Output of a DFT surrogate for known or invented materials.

ML-r2SCAN with HSE06 band edges gives Nb3Ga on GaN(0001) (remark: this method failed a lab check) a p-SBH of 2.52 eV.
ML-r2SCAN with HSE06 band edges gives a Hf$_4$CuSi$_4$/InAlAs$_2$ (001) Schottky junction (remark: this method failed a lab check) a p-SBH of 0.85 eV.
ML-r2SCAN with HSE06 band edges predicts that ScPt on AlN(000-1) (remark: this method failed a lab check) has a p-SBH of 3.39 eV.
ML-r2SCAN with HSE06 band edges predicts that a Pd$_3$P/4H-SiC (000$\bar{1}$) Schottky junction (remark: this method failed a lab check) has a p-SBH of 2.07 eV.
ML-r2SCAN with HSE06 band edges gives a RhTe/InAs (110) Schottky junction (remark: this method failed a lab check) a p-SBH of 0.57 eV.
ML-r2SCAN with HSE06 band edges gives a ScGe/H-terminated diamond (001) Schottky junction (remark: this method failed a lab check) a p-SBH of 0.92 eV.
ML-r2SCAN with HSE06 band edges gives NbAl3 on Si(001), with segregated Y (remark: this method failed a lab check) a p-SBH of 0.82 eV.
ML-r2SCAN with HSE06 band edges predicts that a ZrB$_2$/GaN (000$\bar{1}$) Schottky junction (remark: this method failed a lab check) has a p-SBH of 3.01 eV.
ML-r2SCAN with HSE06 band edges predicts that a ZrZn$_2$/GaAs (110) Schottky junction (remark: this method failed a lab check) has a p-SBH of 0.75 eV.
ML-r2SCAN with HSE06 band edges gives a V$_2$AlC/AlSb (001) Schottky junction (remark: this method failed a lab check) a p-SBH of 0.63 eV.
ML-r2SCAN with HSE06 band edges predicts that PdSb on InAlAs2(110) (remark: this method failed a lab check) has a p-SBH of 0.68 eV.
ML-r2SCAN with HSE06 band edges gives a TaNi$_2$/CdS (000$\bar{1}$) Schottky junction (remark: this method failed a lab check) a p-SBH of 1.69 eV.